{"compound": "glassy Al22B18O60", "method": "ML-r2SCAN", "remark": "a learned potential made the glass", "ε(0)": 6.17}
{"compound": "orthorhombic SrHf3Sn2Ir11(211)", "space_group": "Pnma, No. 62", "method": "ML-r2SCAN", "work function [eV]": 4.17}
{"compound": "Mg2Y on SiGe(110)", "method": "ML-r2SCAN", "interfacial energy σ [J m⁻²]": -0.65}
{"compound": "film of MoS2 (0001) [P6_3/mmc] on CoB (110) [Pnma]", "method": "ML-r²SCAN+rVV10", "remark": "this method failed a lab check", "ideal work of separation [J m⁻²]": 1.11}
{"compound": "orthorhombic BaScAgSe3(011)", "space_group": "Cmcm, No. 63", "system": "from the bulk band edges", "method": "ML-r²SCAN+rVV10", "valence band maximum below the vacuum level [eV]": 5.21}
{"compound": "glassy Ca33.3Nb5.8La5.3O55.7", "method": "ML-r²SCAN+rVV10", "remark": "a learned potential made the glass", "formation energy E_f [eV/atom]": -3.15}
{"compound": "orthorhombic CaNiN2(211)", "space_group": "Ibam, No. 72", "method": "ML-r2SCAN", "surface energy σ [J m⁻²]": 0.95}
{"compound": "triclinic Ge5H10N10O2", "space_group": "P-1, No. 2", "method": "ML-r²SCAN+rVV10", "effective mass of electrons [mₑ]": 0.46}
{"compound": "β-Al0.25Ga1.75O3/β-Al0.25In0.5Ga1.25O3 on β-Ga2O3(001)", "method": "an ML model of a dielectric-dependent hybrid + spin-orbit coupling", "remark": "this method failed a lab check", "conduction band step from β-Al0.25Ga1.75O3 to β-Al0.25In0.5Ga1.25O3 [eV]": -0.39}
{"compound": "glassy Ge29.7B5.7O58.2N6.5", "method": "ML-r²SCAN+rVV10", "remark": "a learned potential made the glass", "formation energy E_f [eV/atom]": -1.67}
{"compound": "orthorhombic Y3Sc3Ga2Ru8", "space_group": "Cmmm, No. 65", "method": "ML-r2SCAN", "formation enthalpy [eV/atom]": -0.44}
{"compound": "cubic Ti8BC7", "space_group": "Fm-3m, No. 225", "method": "ML-r2SCAN", "estimated energy band gap [eV]": 0.00}
{"compound": "glassy bismuth-tellurium-selenium (19 at.% Bi, 47 at.% Te and 34 at.% Se)", "method": "ML-r²SCAN with HSE06's shift", "remark": "a learned potential made the glass; this method failed a lab check", "estimated band gap energy by the Tauc method [eV]": 0.79}
{"compound": "BaGe/4H-SiC (000-1) interface", "method": "ML-r²SCAN with HSE06 band edges", "remark": "this method failed a lab check", "electron barrier height [eV]": 2.17}
{"compound": "glassy gallium-germanium-tellurium-selenium (21 at.% Ga, 25 at.% Ge, 6 at.% Te and 48 at.% Se)", "method": "ML-r²SCAN+rVV10", "remark": "a learned potential made the glass", "formation energy E_f [eV/atom]": -0.33}
{"compound": "CrCo deposited on a-HfO2, with 4.5 interfacial O atoms per nm²", "method": "ML-r2SCAN", "remark": "a learned potential made the glass; this method failed a lab check", "WF_eff [eV]": 4.59}
{"compound": "Al2BiSb", "space_group": "I-42d", "system": "C on Sb's site", "method": "ML-r²SCAN+rVV10 with HSE06 band edges", "remark": "further charges may be stable", "charge-state transition level (-/0) referenced to the VBM [eV]": 0.02}
{"compound": "tetragonal CsTaNiAs2", "space_group": "I-4m2, No. 119", "method": "ML-HSE06", "estimated energy band gap [eV]": 0.08}
{"compound": "amorphous Fe42B28Hf30", "method": "ML-r2SCAN", "remark": "a learned potential made the glass", "formation energy E_f [eV/atom]": -0.16}
{"compound": "monoclinic BaBiO(BO3)", "space_group": "C2/m, No. 12", "system": "(001) slab, from the bulk band edges", "method": "ML-r2SCAN", "valence band maximum below the vacuum level [eV]": 5.06}
{"compound": "ZnV7O16", "space_group": "Pm", "system": "(10-1) surface", "method": "ML-r2SCAN", "surface energy σ [J m⁻²]": 0.60}
{"compound": "single-layer PdS2/NiSi2 (111) interface", "method": "ML-r²SCAN+rVV10", "unrelaxed work of separation W_sep [J m⁻²]": 1.06}
{"compound": "amorphous Al61Ni39 oxynitride with 28% N", "method": "ML-r²SCAN with HSE06's shift", "remark": "a learned potential made the glass; this method failed a lab check", "estimated band gap energy by the Tauc method [eV]": 3.73}
{"compound": "tetragonal In6IrRu", "space_group": "P4/mbm, No. 127", "system": "pair of In_Ru and Ru_In antisite defects, charge: 0", "method": "ML-r2SCAN", "formation energy of a close antisite pair [eV]": 2.11}
{"compound": "triclinic MgOF", "space_group": "P1, No. 1", "method": "ML-HSE06", "estimated energy band gap [eV]": 5.60}
{"compound": "I4/mmm Gd2BiO2(001) on P3221 SiO2(01-11)", "method": "ML-r²SCAN+rVV10 with HSE06 band edges", "remark": "this method failed a lab check; 4f levels left out", "electron barrier height [eV]": 2.32}
{"compound": "InGaAs (31.25% In)/MgSTe (37.5% Te) heterojunction, pseudomorphic on In0.375Ga0.625As(001)", "method": "ML-HSE06 + spin-orbit coupling", "remark": "this method failed a lab check", "valence band step from MgS0.625Te0.375 to In0.3125Ga0.6875As [eV]": 0.88}
{"compound": "monoclinic Ti2OF4", "space_group": "C2/c, No. 15", "method": "ML-HSE06", "estimated energy band gap [eV]": 2.19}
{"compound": "cubic Ta2Co6B", "space_group": "Fm-3m, No. 225", "method": "ML-r2SCAN", "estimated energy band gap [eV]": 0.00}
{"compound": "monoclinic K2BeGeS4(001)", "space_group": "C2/c, No. 15", "method": "ML-r2SCAN", "surface energy σ [J m⁻²]": 0.24}
{"compound": "Sr2La3Y", "space_group": "F222", "method": "ML-r2SCAN", "estimated energy band gap [eV]": 0.00}
{"compound": "Na (110) on MgO (110)", "method": "ML-r²SCAN+rVV10 with HSE06 band edges", "electron barrier height [eV]": 2.39}